Estimates, from a fitted model

The ML-estimated thermal conductivity of AgY₀.₃Lu₀.₇F₄ (I4₁/a) is 0.0231 W/(cm K). The ML-estimated thermal conductivity of AgSmTi₂O₆ is 0.0086 W/(cm K).